The following values are all machine-learning estimates of the named functional's results, rather than calculations or measurements. Some random noise has been added.

System: the Au_Al substitutional defect and the Pd_i defect on neighbouring sites in zinc-blende AlAs; functional: ML-HSE06; defect-pair binding energy (all species neutral, positive for attraction): 2.07 eV.
The binding energy (drop in energy from two distant neutral defects to one neutral pair) that ML-HSE06 assigns to P on the La sublattice paired with a single Al vacancy at nearest-neighbour distance in rhombohedral LaAlO3 is 5.6 eV.
System: interstitial Ta at the boundary between SiGe(001) and a film of Pd (remark: an idealized interface); functional: ML-r2SCAN; segregation energy (energy change on moving the dopant from inside the semiconductor to its most stable interface site): -1.7 eV.
When Pd(111) deposited over 9.0 atoms/nm² of Zr on WO3(010) (monoclinic tungsten trioxide structure) (remark: this method failed a lab check: a work of adhesion's change between two substrates) is treated with ML-r2SCAN+rVV10, the work of separation after relaxation is about 2.93 J/m2.
Here the work of separation (relaxed separated slabs minus the joined interface, per unit area, with the impurity on its preferred side) for the NiAl(110)/N-ended TaN(11-21) (ε-TaN structure) boundary decorated with 1.3e15 B atoms per square centimetre (remark: this method has passed no lab check, and failed one on pairs that react) is given by ML-r2SCAN+rVV10 as 3.5 J/m².
According to ML-r2SCAN, the film-substrate work of separation (including relaxation, with the impurity remaining on the surface where it is more stable) for an overlayer of Sn(100) on W5Si3-type Mo5Si3(101) with Ti at a dose of 4.8e14 cm^-2 at the buried interface (remark: not checked against measurements) equals 2.3 J/m².
Based on ML-r2SCAN, the best-site segregation energy for substitutional As placed at the Ir2Si-on-Si(111) interface (remark: an idealized interface) is estimated at about -1.08 eV.
Applied to Ni(001) deposited over 1/2 ML of P on fluorite-type SrF2(111) (remark: not checked against measurements), ML-r2SCAN gives the work of separation as about 0.1 J/m².
If ML-r2SCAN is used for the Cl_i defect sitting between the Lu3Si5 (AlB2 type with ordered vacancies) film and the Si(111) surface (remark: an idealized interface), the resulting energy of segregation (dopant at the optimal interface site minus dopant in the semiconductor) is -2.40 eV.
Evaluating the dopant segregation energy (best interface site relative to the semiconductor interior, negative if the interface is preferred) for the Ru_i defect at the interface between Pd2Ge and Si(111) (remark: an idealized interface) with ML-r2SCAN gives -2.08 eV.
Property: work of separation; system: Hf(0001)/baddeleyite-type HfO2(111) with 7.5 atoms/nm² of O between film and substrate (remark: this method failed a lab check: a work of adhesion's change between two substrates); ML-r2SCAN+rVV10 value: 1.7 J/m².
Q: What is the ML-HSE06 binding energy for a defect pair in Sc2O3 (Ia-3) with Ni substituting for Sc next to Y substituting for Sc (remark: all defects neutral)? A: about 0.3 eV.
The table lists the ML-HSE06 binding energy (energy released when two neutral defects form a neutral pair) for one O atom in place of a host P atom and Hf on the Ga sublattice in adjacent positions in the zinc-blende GaP lattice as 1.4 eV.
At the ML-r2SCAN level, the dopant segregation energy (best interface site relative to the semiconductor interior, negative if the interface is preferred) for a substitutional In atom where NiAs2 (relaxed from COD 9012572) meets Si(001) (remark: an idealized interface) is about -1.0 eV.
The ML-r2SCAN+rVV10 data give the relaxed separation work (lower of the values for leaving the impurity on the film or on the substrate) for Bi(0001) in contact with VC(001) (rock salt structure) across an interface containing Zr at a dose of 1.9e14 cm^-2 (remark: this method has passed no lab check, and failed one on pairs that react) as 0.88 J/m2.
